# Neural-network predictions (not simulated directly)

Calculations on amorphous As-Se-Sb (36 at.% Se and 20 at.% Sb, balance As) with ML-r²SCAN+rVV10 (remark: a learned potential made the glass) yield a formation energy relative to the pure elements of -0.01 eV per atom.
Calculations on amorphous Si49Zr34Y17 oxynitride with 62% N with ML-r²SCAN+rVV10 (remark: a learned potential made the glass) yield a formation energy relative to the pure elements of -2.13 eV per atom.
Calculations on amorphous hafnium niobium oxide (Nb/(Hf+Nb) = 0.43) with ML-r²SCAN+rVV10 (remark: a learned potential made the glass) yield a formation energy relative to the pure elements of -3.33 eV per atom.
Calculations on amorphous Al-Co-Y-Na (28 at.% Co, 7 at.% Y and 3 at.% Na, balance Al) with ML-r2SCAN (remark: a learned potential made the glass) yield a formation energy relative to the pure elements of -0.19 eV per atom.
Calculations on amorphous Se-Sb-Ge (31 at.% Sb and 20 at.% Ge, balance Se) with ML-r²SCAN+rVV10 (remark: a learned potential made the glass) yield a formation energy relative to the pure elements of -0.11 eV per atom.
With ML-r²SCAN+rVV10, we obtain for amorphous PMgTaON (27.3 at.% P, 3.3 at.% Mg, 2.7 at.% Ta, 43.3 at.% O and 23.3 at.% N) (remark: a learned potential made the glass) a formation energy relative to the pure elements of -1.93 eV per atom.
With ML-r²SCAN+rVV10, we obtain for amorphous Si94Na6 oxynitride with 47% N (remark: a learned potential made the glass) a formation energy relative to the pure elements of -1.95 eV per atom.
With ML-r²SCAN+rVV10, we obtain for amorphous hafnium aluminum barium oxide (Al/(Hf+Al+Ba) = 0.16, Ba/(Hf+Al+Ba) = 0.14) (remark: a learned potential made the glass) a formation energy relative to the pure elements of -3.62 eV per atom.
Calculations on amorphous Si₀.₁₆₉C₀.₇₆₁N₀.₀₇:H (29 at.% H, ρ = 1.987 g/cm³) with ML-r²SCAN+rVV10 (remark: a learned potential made the glass) yield a formation energy relative to the pure elements of 0.15 eV per atom.
With ML-r2SCAN, we obtain for amorphous La-Nb-B-Pd (33 at.% Nb, 11 at.% B and 5 at.% Pd, balance La) (remark: a learned potential made the glass) a formation energy relative to the pure elements of 0.06 eV per atom.
With ML-r²SCAN+rVV10, we obtain for amorphous silicon magnesium strontium oxide (Mg/(Si+Mg+Sr) = 0.38, Sr/(Si+Mg+Sr) = 0.18) (remark: a learned potential made the glass) a formation energy relative to the pure elements of -3.08 eV per atom.
With ML-r²SCAN+rVV10, we obtain for amorphous zirconium hafnium tantalum titanium oxide (Hf/(Zr+Hf+Ta+Ti) = 0.33, Ta/(Zr+Hf+Ta+Ti) = 0.25, Ti/(Zr+Hf+Ta+Ti) = 0.08) (remark: a learned potential made the glass) a formation energy relative to the pure elements of -3.48 eV per atom.
With ML-r²SCAN+rVV10, we obtain for amorphous boron bismuth hafnium oxide (Bi/(B+Bi+Hf) = 0.21, Hf/(B+Bi+Hf) = 0.1) (remark: a learned potential made the glass) a formation energy relative to the pure elements of -2.40 eV per atom.
Calculations on amorphous S-Sb-Te (23 at.% Sb and 11 at.% Te, balance S) with ML-r²SCAN+rVV10 (remark: a learned potential made the glass) yield a formation energy relative to the pure elements of -0.05 eV per atom.
With ML-r²SCAN+rVV10, we obtain for amorphous LiAlYON (37.3 at.% Li, 19.9 at.% Al, 3 at.% Y, 13.5 at.% O and 26.3 at.% N) (remark: a learned potential made the glass) a formation energy relative to the pure elements of -1.68 eV per atom.
Calculations on amorphous tantalum hafnium niobium oxide (Ta₀.₈₄Hf₀.₁₁Nb₀.₀₅O₂.₄₄₅) with ML-r²SCAN+rVV10 (remark: a learned potential made the glass) yield a formation energy relative to the pure elements of -3.09 eV per atom.
With ML-r²SCAN+rVV10, we obtain for amorphous Mo77Hf14Al9 oxynitride with 45% N (remark: a learned potential made the glass) a formation energy relative to the pure elements of -1.81 eV per atom.
Calculations on amorphous Co-Si-Ta-Cu (25 at.% Si, 14 at.% Ta and 10 at.% Cu, balance Co) with ML-r2SCAN (remark: a learned potential made the glass) yield a formation energy relative to the pure elements of -0.16 eV per atom.
Calculations on amorphous Co78Al11Fe11 with ML-r2SCAN (remark: a learned potential made the glass) yield a formation energy relative to the pure elements of 0.01 eV per atom.
With ML-r²SCAN+rVV10, we obtain for amorphous lanthanum zirconium tungsten oxide (Zr/(La+Zr+W) = 0.29, W/(La+Zr+W) = 0.16) (remark: a learned potential made the glass) a formation energy relative to the pure elements of -3.47 eV per atom.
With ML-r²SCAN+rVV10, we obtain for amorphous Te-In-S (20 at.% In and 14 at.% S, balance Te) (remark: a learned potential made the glass) a formation energy relative to the pure elements of -0.15 eV per atom.
Calculations on amorphous aluminum titanium lanthanum oxide (Ti/(Al+Ti+La) = 0.22, La/(Al+Ti+La) = 0.14) with ML-r²SCAN+rVV10 (remark: a learned potential made the glass) yield a formation energy relative to the pure elements of -3.35 eV per atom.
Calculations on amorphous Fe-P-Co-Si (19 at.% P, 7 at.% Co and 4 at.% Si, balance Fe) with ML-r2SCAN (remark: a learned potential made the glass) yield a formation energy relative to the pure elements of -0.13 eV per atom.
With ML-r2SCAN, we obtain for amorphous Ni62Si30B8 (remark: a learned potential made the glass) a formation energy relative to the pure elements of -0.35 eV per atom.